Estimates for ideal, clean interfaces

interface between La(001) and BeO(10−10) (wurtzite structure) | ML-predicted r2SCAN+rVV10 (remark: this method failed a lab check: a work of adhesion's change between two substrates) | work of separation 0.66 J/m²
Ti3Al(10-10)/NiMnSb(111) junction | ML-predicted r2SCAN+rVV10 | work of separation 3.61 J/m²
CaMoO4(001)/Bi2SiO5(100) junction | ML-predicted r2SCAN+rVV10 | work of separation 1.21 J/m²
PdCu3(111)/Ti8C5(01-12) junction | ML-predicted r2SCAN+rVV10 | work of separation 3.09 J/m²